Values estimated by a neural network for real and hypothetical materials (not simulated directly)

ML-r2SCAN run on ZnBeTe2 (I-42d) finished: vibrational free energy F_vib at T = 1000 K = -386 meV per atom
ML-r2SCAN+U run on Mn2Pt2O7 (Fd-3m) finished: vibrational free energy F_vib at T = 1000 K = -205 meV per atom